Calculated results with some random noise added

| Crystal | Symmetry | Case | Method | Remark | Result |
|---|---|---|---|---|---|
| monoclinic HfO2 | P21/c | Ba_Hf-Si_Hf complex | approximate HSE06 | the host may rearrange around Ba_Hf–Si_Hf(0); the host may rearrange around Ba_Hf(0) | E_B (neutral) 1.61 eV |
| diamond cubic Si | Fd-3m | Pt_Si-S_Si complex | approximate HSE06 | - | binding energy (positive if they attract) (Pt_Si(-1) + S_Si(0) + e⁻ → Pt_Si–S_Si(-2)) 2.02 eV |